Estimated by a model fitted to DFT

NdSe(100) (Fm-3m) grown on BeO(10-10) (P6$_3$mc)
functional: estimated r2SCAN+rVV10
remark: this method failed a lab check: work of separation
ideal work of separation: 1.19 J/m²

MgS(100) (Fm-3m) grown on BaS(100) (Fm-3m)
functional: estimated r2SCAN+rVV10
ideal work of separation: 0.44 J/m²

I4/mmm WSi2(110) on R-3 MgTiO3(0001)
functional: estimated r2SCAN+rVV10
remark: this method failed a lab check: work of separation
ideal work of separation: 0.94 J/m²

Al$_3$Sc(111) deposited on MgCO$_3$(10−14)
functional: estimated r2SCAN+rVV10
remark: this method failed a lab check: a work of adhesion's change between two substrates
ideal work of separation: 0.5 J/m²

K(110) deposited on TiSi-terminated Ti$_5$Si$_3$(0001)
functional: estimated r2SCAN+rVV10
remark: this method has passed no lab check, and failed one on pairs that react
ideal work of separation: 0.97 J/m²

Na$_2$S(111) (Fm-3m) grown on AgAlS$_2$(110) (I-42d)
functional: estimated r2SCAN+rVV10
ideal work of separation: 0.36 J/m²

NbRu(101) (P4/mmm) grown on RuAl$_2$(111) (Fddd)
functional: estimated r2SCAN+rVV10
remark: this method failed a lab check: work of separation
ideal work of separation: 3.46 J/m²

Pd(111) deposited on LaInO$_3$(100)
functional: estimated r2SCAN+rVV10
remark: this method failed a lab check: a work of adhesion's change between two substrates
ideal work of separation: 1.63 J/m²